Surrogate-model predictions

According to estimated r²SCAN+rVV10, hexagonal NbSi2(10-10) on cubic SrF2(110) (remark: this method failed a lab check: work of separation) has a work of separation per unit area of 0.89 J/m^2.
At the estimated r²SCAN+rVV10 level, Fm-3m PbS(110) on Fm-3m Rb2Te(111) shows a work of separation per unit area of 0.35 J/m^2.